These calculated values have been blurred a little, so none is exact

approximate DFT-HSE06 gives a complex of hydrogen at an interstitial site and a substitutional aluminum impurity at the hafnium site in ordered Hf0.5Zr0.5O2 in Pc (compositionally ordered alloy) a transition level below conduction band (0/-2) of 1.6 eV.
approximate DFT-HSE06 predicts that a complex of a substitutional titanium impurity at the silicon site and a silicon antisite on the nitrogen site in β-silicon nitride (remark: some electrons of Si_N–Ti_Si(-3) may be the host's own; some electrons of Si_N–Ti_Si(-4) may be the host's own; Si_N–Ti_Si(-4) may not be converged) has a transition level above valence band (-3/-4) of 6.07 eV.
approximate DFT-HSE06 gives a complex of hydrogen at an interstitial site and a substitutional tantalum impurity at the hafnium site in monoclinic hafnia a transition level above valence band (+2/0) of 3.48 eV.
approximate DFT-HSE06 predicts that a complex of substitutional sulfur and substitutional sulfur in Si (silicon) has a binding energy (positive if they attract) (between neutral defects) of 2.38 eV.
approximate DFT-HSE06 predicts that a complex of a nitrogen-site vacancy and a substitutional scandium impurity at the gallium site in GaN (gallium(III) nitride) has a binding energy (positive if they attract) (Sc_Ga(0) + v_N(+3) → Sc_Ga–v_N(+3)) of -0.09 eV.
approximate DFT-r2SCAN gives nitrogen interstitial migration in bulk 2H-tungsten diselenide (q = 0, unpaired electrons: 1) a migration barrier (within the (0 0 1) plane) of 1.92 eV.
approximate DFT-HSE06 gives a complex of a substitutional zirconium impurity at the aluminum site and a substitutional germanium impurity at the aluminum site in AlN (aluminum nitride) a transition level below conduction band (0/-1) of 1.42 eV.
approximate DFT-HSE06 predicts that C on Al's site next to Ge on Al's site in alpha-Al2O3 in R-3c (remark: C_Al–Ge_Al(-2) has rearranged away from the named sites; the host may rearrange around C_Al–Ge_Al(-2)) has a binding energy (positive if they attract) (C_Al(-1) + Ge_Al(-1) → C_Al–Ge_Al(-2)) of 1.51 eV.
approximate DFT-HSE06 predicts that a complex of a substitutional gallium impurity at the silicon site and a substitutional boron impurity at the carbon site in 4H-silicon carbide (remark: B_C–Ga_Si(+4) can rearrange into a lower defect; B_C–Ga_Si(+4) may not be converged; at or just beyond a band edge in HSE06) has a transition level above valence band (+4/0) of -0.27 eV.
approximate DFT-HSE06 gives N on O's site next to S on O's site in α-quartz SiO2 in P3221 (remark: the host may rearrange around N_O–S_O(+2)) a transition level above valence band (+2/+1) of 1.46 eV.